Machine-learning estimates, not calculations

{"formula": "Im-3m Ir3Ge7(100) on Fm-3m LiH(100)", "xc": "estimated r²SCAN+rVV10", "remark": "this method failed a lab check: work of separation", "interfacial work of separation [J m-2]": 1}
{"formula": "Rh(111)/B-ended VB2(0001) (aluminium diboride structure) interface", "xc": "estimated r²SCAN+rVV10", "remark": "this method has passed no lab check, and failed one on pairs that react", "interfacial work of separation [J m-2]": 4.99}
{"formula": "I4/mmm TaNi2(112) on Fd-3m YRh2(110)", "xc": "estimated r²SCAN+rVV10", "interfacial work of separation [J m-2]": 4.41}
{"formula": "Pm-3m CuAu3(100)/Pnma TiB(210)", "xc": "estimated r²SCAN+rVV10", "interfacial work of separation [J m-2]": 3.59}
{"formula": "Pb(001)/TiSi2(001) (C54 structure) interface", "xc": "estimated r²SCAN+rVV10", "remark": "this method has passed no lab check, and failed one on pairs that react", "interfacial work of separation [J m-2]": 1.28}
{"formula": "Fm-3m Ca(110) on Cmcm LaRh(010)", "xc": "estimated r²SCAN+rVV10", "interfacial work of separation [J m-2]": 1.18}
{"formula": "P6/mmm ThNi2(10-10)/I-42d AgInS2(110)", "xc": "estimated r²SCAN+rVV10", "remark": "this method failed a lab check: work of separation", "interfacial work of separation [J m-2]": 2.22}
{"formula": "Fd-3m NdMg2(110)/P-4m2 AlInAs2(100) [zincblende (110)]", "xc": "estimated r²SCAN+rVV10", "remark": "this method failed a lab check: work of separation", "interfacial work of separation [J m-2]": 1.89}
{"formula": "Pm-3m Pd3Sn(111) on Pmmn Cu3Sn(100)", "xc": "estimated r²SCAN+rVV10", "interfacial work of separation [J m-2]": 2.71}
{"formula": "I4/mmm La2BiO2(101)/Cmcm NiB(111)", "xc": "estimated r²SCAN+rVV10", "interfacial work of separation [J m-2]": 1.9}
{"formula": "Fm-3m TiN(100)/P4/nmm TaMoN(001)", "xc": "estimated r²SCAN+rVV10", "interfacial work of separation [J m-2]": 3.69}
{"formula": "Im-3m Li(100)/P-3m1 Sm2O2Se(01-11)", "xc": "estimated r²SCAN+rVV10", "remark": "this method failed a lab check: work of separation", "interfacial work of separation [J m-2]": 1.38}